Learned estimates of DFT results for known or invented materials:

We ran ML-r2SCAN meta-GGA on Zn4Rh2SnGa in R-3m and found that its G is 28 GPa.

We ran ML-r2SCAN meta-GGA on the (213) facet of BeGeP2 in I-42d, tetragonal (from the bulk band edges) and found that its VBM depth below vacuum is 5.5 eV.

When a neutral vacancy on the nitrogen sublattice in SrB3P9H2C2N22 in C2/c, monoclinic (N-rich growth conditions) is calculated with ML-r2SCAN meta-GGA, the E_form is 2.6 eV.

When monolayer GaTe on TiS2 is calculated with ML-r²SCAN+rVV10, the ideal work of separation (unrelaxed) is 0.2 J/m².

When double-layer TaSe3 is calculated with ML-r²SCAN+rVV10 (remark: this method failed a lab check), the W_sep is 0.38 J/m².

We ran ML-r2SCAN meta-GGA on Mn2As in P4/nmm, tetragonal and found that its plasma energy ħω_p is 2.4 eV.

When BiMoO5 in C2/c, monoclinic is calculated with ML-r²SCAN+U, the bulk elastic modulus is 35 GPa.

When monolayer Sb2Te3 on Td-MoTe2 is calculated with ML-r²SCAN+rVV10, the ideal work of separation (unrelaxed) is 0.3 J/m².

We ran ML-r²SCAN+rVV10 on the As(01-12)–1L-MoSSe (S side down) interface and found that its ideal work of separation (unrelaxed) is 0.4 J/m².

When a neutral vacancy on the vanadium sublattice in KVO2(SO4)·3H2O in P21, monoclinic (V-rich growth conditions) is calculated with ML-r2SCAN meta-GGA, the E_form is 11.5 eV.

We ran ML-r2SCAN meta-GGA on the (001) facet of Ba2NiF6 in I4/mmm, tetragonal and found that its E_surf is 0.5 J/m².

When Cs16Mo3WS20 in C2 is calculated with ML-r2SCAN meta-GGA, the CBM effective mass is 6 m_0.

We ran ML-r²SCAN+rVV10 on BaCaCdO3 in Pnma and found that its CBM effective mass is 0.4 m_0.

We ran ML-r²SCAN+rVV10 on a-Te67S33 (remark: a learned potential made the glass) and found that its formation energy relative to the pure elements is 0.1 eV atom⁻¹.

We ran ML-HSE06 hybrid DFT on the (110) facet of CdCa3O4 in Pmn21, orthorhombic (from the bulk band edges) and found that its VBM depth below vacuum is 5.2 eV.

We ran ML-r2SCAN meta-GGA on a-Y2O3-Ga2O3-P2O5 (37 mol% Ga2O3 and 13 mol% P2O5, balance Y2O3) (remark: a learned potential made the glass) and found that its DC dielectric constant is 14.

When an amorphous SiO2/HfO2 stack with an oxide layer whose cations are 75% aluminum and 25% tantalum is calculated with ML-r2SCAN meta-GGA (remark: a learned potential made the glass; this method failed a lab check; the HfO2 is largely crystalline), the gate threshold voltage shift is 0.15 V.

We ran ML-r2SCAN meta-GGA on HfFeIr4Zn2 in P4/mmm, tetragonal and found that its electron-phonon resistivity at 300 K is 13 μΩ·cm.

We ran ML-r2SCAN meta-GGA on Zr49Ti21Si19Ta11 metallic glass (remark: a learned potential made the glass) and found that its formation energy relative to the pure elements is -0.2 eV atom⁻¹.

When ordered PdSe0.5S1.5 in P21, monoclinic is calculated with ML-r2SCAN meta-GGA, the bulk elastic modulus is 40 GPa.

We ran ML-r²SCAN+rVV10 with HSE06 band edges on antimony on the gallium site in ordered GaSb0.5P0.5 in I-42d, tetragonal (remark: further charges may be stable) and found that its (+1/0) donor level above the valence band is 0.9 eV.

When the (100) facet of NiAl2O2S2 in C2, monoclinic is calculated with ML-r2SCAN meta-GGA, the VBM depth below vacuum is 5.9 eV.

When Ti17H17S3O3 in P-1, triclinic is calculated with ML-r²SCAN+rVV10, the predicted energy gap is 0.0 eV.

We ran ML-r2SCAN meta-GGA on the (010) facet of Ga2SiN3 in Imm2, orthorhombic and found that its VBM depth below vacuum is 5.5 eV.

We ran ML-r²SCAN, quasi-harmonic to first order on Ba3Re6W2C10 in P42/nmc, tetragonal and found that its r2SCAN-calculated average linear thermal expansivity at T = 300 K is 5 10⁻⁶/K.

When Ba2Sr6LaAsTe8 in P42/mnm, tetragonal is calculated with ML-r²SCAN+rVV10, the ΔE_f is -2.0 eV atom⁻¹.

When a vacancy on the niobium sublattice in ZnTiNb2O8 in P2, monoclinic (at the defect's most favorable μ limit) is calculated with ML-r²SCAN with HSE06 band edges (remark: further charges may be stable), the formation energy ΔE_f with the Fermi level at the center of the bandgap is 4.9 eV.

When Na2SnMoO6 in P-31c, trigonal is calculated with ML-HSE06 hybrid DFT, the predicted energy gap is 3.5 eV.

When Sr2CaGe2F14 in I41/amd, tetragonal is calculated with ML-r2SCAN meta-GGA, the electronic dielectric constant is 2.1.

When Fe4Co7Ir8Au21 in R-3m, rhombohedral is calculated with ML-r2SCAN meta-GGA, the plasma energy ħω_p is 4.0 eV.

When La2PtSi3 in P6/mmm is calculated with ML-r2SCAN meta-GGA, the plasma energy ħω_p is 3.0 eV.

We ran ML-r2SCAN meta-GGA on Zr3Co2Si2Ge2 in C2/m, monoclinic and found that its plasma energy ħω_p is 2.1 eV.